A fitted model's guesses for materials that may not exist (not simulated directly):

With ML-r2SCAN, we obtain for Y2ZrUPtAu [Cmcm] an ε_2^inter(0.5 eV) of 66. With ML-r2SCAN, we obtain for YCr2Fe7Pt2C [I4mm] an ε_2^inter(0.5 eV) of 68. Calculations on Y2IrRhSi4 (yttrium iridium rhodium silicide) [Amm2] with ML-r2SCAN yield an ε_2^inter(0.5 eV) of 50. Calculations on Mg4Ni3Si (magnesium nickel silicide) [Pmm2] with ML-r2SCAN yield an ε_2^inter(0.5 eV) of 62. With ML-r²SCAN+rVV10, we obtain for Y3BiSe2 [P-3m1] an ε_2^inter(0.5 eV) of 50. Calculations on Ca4AuAg2Zn [Pmm2] with ML-r2SCAN yield an ε_2^inter(0.5 eV) of 81. With ML-r2SCAN, we obtain for TaAgP2 (tantalum silver phosphide) [R3m] an ε_2^inter(0.5 eV) of 10.3. With ML-r2SCAN, we obtain for the Y-Ir-Zn compound YIr2Zn4 [Pmm2] an ε_2^inter(0.5 eV) of 68. With ML-r2SCAN, we obtain for the Rb-Mg-Zn compound RbMg3Zn2 [Cmcm] an ε_2^inter(0.5 eV) of 77. Calculations on the Y-Zr-Cu compound Y2ZrCu2 [Immm] with ML-r2SCAN yield an ε_2^inter(0.5 eV) of 70. Calculations on Fe6NiPdN2 (iron nickel palladium nitride) [P4/mmm] with ML-r2SCAN yield an ε_2^inter(0.5 eV) of 53. With ML-r2SCAN, we obtain for Er2CuSi2 [Immm] an ε_2^inter(0.5 eV) of 32.8. Calculations on Mg3Nb3Al4Ga4Pd4 [R3m] with ML-r2SCAN yield an ε_2^inter(0.5 eV) of 26.7. With ML-r2SCAN, we obtain for PdMgSb2 [P-3m1] an ε_2^inter(0.5 eV) of 46. With ML-r2SCAN, we obtain for Be2ReSiAg3Rh2 [P-3m1] an ε_2^inter(0.5 eV) of 47. With ML-r²SCAN+rVV10, we obtain for LaMgSb (lanthanum magnesium antimonide) [P6_3/mmc] an ε_2^inter(0.5 eV) of 31.5. Calculations on MgNiBeSn [F-43m] with ML-r2SCAN yield an ε_2^inter(0.5 eV) of 11.6. With ML-r2SCAN, we obtain for the Mg-Pd-Rh-Au compound Mg2Pd3Rh6Au8 [P4mm] an ε_2^inter(0.5 eV) of 122. Calculations on the Mg-Ir-Ga compound MgIrGa2 [I4/mmm] with ML-r2SCAN yield an ε_2^inter(0.5 eV) of 11.7. With ML-r2SCAN, we obtain for Sc5V [Cmmm] an ε_2^inter(0.5 eV) of 43.4. Calculations on MgTaAg2 [Pmm2] with ML-r2SCAN yield an ε_2^inter(0.5 eV) of 59. With ML-r2SCAN, we obtain for FePdP6 (iron palladium phosphide) [C2/m] an ε_2^inter(0.5 eV) of 1.74. Calculations on Cr3Si3Ir4Pt [I4/mmm] with ML-r2SCAN yield an ε_2^inter(0.5 eV) of 47. Calculations on the Er-Pd-Al compound Er3Pd4Al4 [Immm] with ML-r2SCAN yield an ε_2^inter(0.5 eV) of 79.